Surrogate-model predictions

With estimated HSE06, we obtain for the (K_i–H_i) defect complex in baddeleyite-type hafnium dioxide a binding energy Eb (isolated defects minus complex) for (H_i–K_i)[2+] formed from H_i[+] + K_i[+] of -0.07 eV.